Values estimated by a neural network for known or invented materials.

We ran ML-DFT (r2SCAN) on TlH8C9O2 in Cc and found that its static εr is 5.19.
When Sr₂PdHfO₆ in P2₁/c, no. 14 is calculated with ML-DFT (r2SCAN), the static εr is 21.6.